Surrogate-model predictions

Formula & Functional & Remark & Work of separation [J/m²] \\
\hline
WC(11$\bar{2}$0) [P$\bar{6}$m2] with an Os(0001) [P6$_{3}$/mmc] overlayer & ML-predicted r²SCAN+rVV10 & - & 5.1 \\
TiPtSn(110) [F$\bar{4}$3m] with a ZnSnSb$_{2}$(110) [I$\bar{4}$2d] overlayer & ML-predicted r²SCAN+rVV10 & - & 2.23 \\
Pnma Pd3B(001) on F-43m NbRuSb(110) & ML-predicted r²SCAN+rVV10 & this method failed a lab check: work of separation & 3 \\
Sr(111) on top of ReO$_{3}$(110) & ML-predicted r²SCAN+rVV10 & this method has passed no lab check, and failed one on pairs that react & 2.59 \\
MoP(10$\bar{1}$0) [P$\bar{6}$m2] with a Ti$_{3}$B$_{4}$(001) [Immm] overlayer & ML-predicted r²SCAN+rVV10 & - & 4.32 \\
Ti$_{2}$Se(110) [Pnnm] with a Pd$_{2}$Si(10$\bar{1}$0) [P$\bar{6}$2m] overlayer & ML-predicted r²SCAN+rVV10 & - & 3.42 \\
Fd-3m ZnCr2O4(100) on Amm2 BaTiO3(100) & ML-predicted r²SCAN+rVV10 & - & 1.98 \\
Ti$_{2}$AlN(0001) [P6$_{3}$/mmc] with a V$_{3}$Sn(111) [Pm$\bar{3}$n] overlayer & ML-predicted r²SCAN+rVV10 & - & 4.2 \\
CaH$_{2}$(001) [Pnma] with a GeTe(100) [Fm$\bar{3}$m] overlayer & ML-predicted r²SCAN+rVV10 & - & 0.55 \\
Cmce P(010) on F-43m BeSe(110) & ML-predicted r²SCAN+rVV10 & - & 0.24 \\
Fm-3m TiN(100) on Pm-3m YbHg(110) & ML-predicted r²SCAN+rVV10 & - & 1.57 \\
NbSe$_{2}$(0001) [P6$_{3}$/mmc] with an YbPd(110) [Pm$\bar{3}$m] overlayer & ML-predicted r²SCAN+rVV10 & - & 1.88 \\
Mg(0001) [P6$_{3}$/mmc] with a Sr$_{3}$SnO(100) [Pm$\bar{3}$m] overlayer & ML-predicted r²SCAN+rVV10 & - & 1.01 \\
I-42m Cu2CdSnS4(001) on P63/mmc InGaO3(0001) & ML-predicted r²SCAN+rVV10 & - & 0.39 \\
VNi$_{3}$(001) [I4/mmm] with a Nb$_{5}$Si$_{3}$(100) [I4/mcm] overlayer & ML-predicted r²SCAN+rVV10 & - & 4.73 \\
Ba$_{2}$Nb$_{5}$O$_{9}$(001) [P4/mmm] with an YSb(100) [Fm$\bar{3}$m] overlayer & ML-predicted r²SCAN+rVV10 & - & 1.34 \\